Surrogate-model predictions

When Mo3Te4(10-11) (R-3)/BaPd(010) (Cmcm) is calculated with ML-predicted r²SCAN+rVV10, the ideal work of separation (W_sep) is 1.19 J/m^2.
When InGaAs2(001) (P-4m2) [zincblende (100)]/Mg3P2(100) (Ia-3) is calculated with ML-predicted r²SCAN+rVV10, the ideal work of separation (W_sep) is 1.03 J/m^2.
When F-43m CdSe(100) on I4/mcm SrS2(112) is calculated with ML-predicted r²SCAN+rVV10, the ideal work of separation (W_sep) is 0.63 J/m^2.
We ran ML-predicted r²SCAN+rVV10 on I-42m Cu2ZnGeSe4(101) on P-3m1 CaMg2N2(10-11) and found that its ideal work of separation (W_sep) is 0.77 J/m^2.